Predictions of a model fitted to DFT for materials that may not exist (not first-principles results)

- Zr<sub>2</sub>O<sub>9</sub>P<sub>2</sub>(100) surface (space group #2), from the bulk band edges: ML-r²SCAN IP 8.0 eV
- PbTeF6 (space group P21/c), (001) surface, from the bulk band edges: ML-r²SCAN IP 7.9 eV
- Sr2CoTeO6 (space group P21/c), (011) surface, from the bulk band edges: ML-r2SCAN+U IP 4.8 eV
- Sr(OH)<sub>2</sub>·H<sub>2</sub>O(010) surface (space group #26), from the bulk band edges: ML-HSE06 IP 6.7 eV